# ML estimates for materials that may not exist (not simulated directly)

Compound; Space group; Method; Electron–LO-phonon coupling constant α_e
Rb3S4Ta; I-43m, cubic; ML-r2SCAN+rVV10 and r2SCAN; 4.1